Estimates for ideal, clean interfaces

Compound & Functional & Remark & Work of separation [J/m²] \\
\hline
cubic AcH2 (110)/trigonal Mg3Nb6O11 (0001) junction & ML-r2SCAN+rVV10 & this method failed a lab check: work of separation & 1.8 \\
Pm-3m ScAl3(100) on Fm-3m TaC(100) & ML-r2SCAN+rVV10 & - & 1.9 \\
Pm-3m VRh3(110) on R-3m LiPb(10-11) & ML-r2SCAN+rVV10 & - & 2.8 \\
ScPO4 (100) (zircon type) with a Cd (0001) overlayer & ML-r2SCAN+rVV10 & this method failed a lab check: a work of adhesion's change between two substrates & 0.4 \\
fcc Pb (111)/orthorhombic YGe3 (001) junction & ML-r2SCAN+rVV10 & - & 1.2 \\
β′-TaRu (101)/CsCl-type NdHg (110) junction & ML-r2SCAN+rVV10 & - & 2.9 \\
fcc Pt (111)/cubic AlAs (110) junction & ML-r2SCAN+rVV10 & this method failed a lab check: work of separation & 2.8 \\
β-Ba2TiO4 (001)/enargite-type Cu3PSe4 (010) junction & ML-r2SCAN+rVV10 & - & 0.7 \\
NiGe (011) (MnP type) with a Zr (0001) overlayer & ML-r2SCAN+rVV10 & this method has passed no lab check, and failed one on pairs that react & 3.8 \\
trigonal Ge2Sb2Te5 (0001)/hexagonal InN (0001)B junction & ML-r2SCAN+rVV10 & - & 0.6 \\
Pt3Sn(111) on Nb2O5(100) (B-type pentoxide structure) & ML-r2SCAN+rVV10 & this method failed a lab check: a work of adhesion's change between two substrates & 0.9 \\
In2O3 (11−20) (corundum structure) with a Cu (111) overlayer & ML-r2SCAN+rVV10 & this method failed a lab check: a work of adhesion's change between two substrates & 1.5 \\
α-SeO2 (100)/α-SnWO4 (010) junction & ML-r2SCAN+rVV10 & - & 0.3 \\
R-3 Ba2BiSbO6(0001) on P-3m1 Mg3Nb6O11(0001) & ML-r2SCAN+rVV10 & - & 2.3 \\
cubic Cu3Au (111)/tetragonal CoPt (100) junction & ML-r2SCAN+rVV10 & - & 3.2 \\
tetragonal Sn (100)/tetragonal SrS2 (112) junction & ML-r2SCAN+rVV10 & this method failed a lab check: work of separation & 0.6 \\
TaN (10−11) (ε-TaN structure) with a Ca (001) overlayer & ML-r2SCAN+rVV10 & this method has passed no lab check, and failed one on pairs that react & 2.2 \\
R-3m Sb(0001) on Fm-3m KCl(100) & ML-r2SCAN+rVV10 & this method failed a lab check: work of separation & 0.2 \\
W-terminated WC (0001) (tungsten carbide type) with a Ce (001) overlayer & ML-r2SCAN+rVV10 & this method has passed no lab check, and failed one on pairs that react & 3.4 \\
orthorhombic AlTaO4 (010)/rhombohedral Ga2O3 (0001) junction & ML-r2SCAN+rVV10 & - & 1.7 \\
orthorhombic perovskite NaMgF3 (001)/SiC (110) (F-43m) junction & ML-r2SCAN+rVV10 & - & 2.2 \\
tetragonal SnO2 (100)/cubic Na2S (111) junction & ML-r2SCAN+rVV10 & - & 0.6 \\
orthorhombic Ni2Ge (001)/wolframite InNbO4 (010) junction & ML-r2SCAN+rVV10 & this method failed a lab check: work of separation & 1.5 \\
cubic ZrMo2 (111)/cubic CdTe (100) junction & ML-r2SCAN+rVV10 & this method failed a lab check: work of separation & 2.4 \\